Q: What does ML-RPBE give for the (152) In$_4$PdYb surface [Cmcm]?
A: The H adsorption energy (RPBE) is -0.05 eV.

Q: What does an ML model of the study of adsorption in HSE06+D4 (starting from r2SCAN's structures) give for the (331) AuPtTiZn surface [F-43m]?
A: The H adsorption energy (HSE06+D4) is -0.50 eV.